# Values estimated by a neural network for materials that may not exist

Crystal; Space group; Method; Static k value
PdNb₂MnSrO₁₀; C2/m, #12; ML-r2SCAN+U; 21.5
Au₂ZnO₄; C2/m, #12; ML-r2SCAN and HSE06; 11.0